ML estimates (not simulated directly)

compound & space group & case & method & remark & result \\
\hline
WB2 on ZnO(10-10) & - & - & ML-r2SCAN with HSE06 band edges & this method failed a lab check & Schottky barrier height for electrons -0.19 eV \\
Al$_5$C$_3$N(0001) on top of SnO$_2$(100), lattice match 2 & - & - & ML-r2SCAN+rVV10 with HSE06 band edges & - & valence band lineup (Al$_5$C$_3$N measured from SnO$_2$) 2.86 eV \\
junction between LaLuO$_3$ and BaZr$_{0.75}$Sn$_{0.25}$O$_3$, (001) orientation, at the in-plane lattice constant of LaScO$_3$ & - & - & an ML model of a dielectric-dependent hybrid with spin–orbit coupling & this method failed a lab check & conduction band lineup (BaZr$_{0.75}$Sn$_{0.25}$O$_3$ measured from LaLuO$_3$) -1.79 eV \\
AgCaP & No. 11 & Ca$_{P}$, in the growth that favours it most & ML-r2SCAN+rVV10 with HSE06 band edges & further charges may be stable & defect formation energy with E$_F$ halfway between the VBM and CBM 3.61 eV \\
P4/mmm MnGa(001) on P21/m V2O5(001) & - & - & ML-r2SCAN+rVV10 with HSE06 band edges & this method failed a lab check & Schottky barrier height for electrons 0.27 eV \\
junction between Zn$_{0.5625}$Cd$_{0.4375}$S$_{0.125}$Se$_{0.875}$ and CdS, (001) orientation, at the in-plane lattice constant of InP & - & - & ML-HSE06 with spin–orbit coupling & this method failed a lab check & valence band lineup (Zn$_{0.5625}$Cd$_{0.4375}$S$_{0.125}$Se$_{0.875}$ measured from CdS) 0.53 eV \\
bcc W(100) with a TiC(100) overlayer, lattice match 4 & - & - & ML-r2SCAN+rVV10 & this method failed a lab check & interfacial work of separation 5.22 J m⁻² \\
BaLiN & No. 6 & - & ML-r2SCAN meta-GGA & - & high-frequency dielectric constant 6.91 \\
calcium orthogermanate & No. 139 & - & ML-r2SCAN meta-GGA & - & static dielectric constant 21.4 \\
BaMg$_6$Zn$_4$ & No. 123 & (112) slab & an ML model of the study of adsorption in HSE06+D4 (starting from r2SCAN's structures) & - & energy change on sulfur adsorption using the HSE06 hybrid functional with Grimme's D4 dispersion -2.38 eV \\
a-As$_{18}$In$_{66}$Te$_9$Ge$_7$ & - & - & ML-r2SCAN+rVV10 & a learned potential made the glass & elastic modulus (E) 42.4 GPa \\
AlCuO$_5$P & No. 62 & (001) slab & ML-r2SCAN+U & - & ionization potential (IP) 7.23 eV \\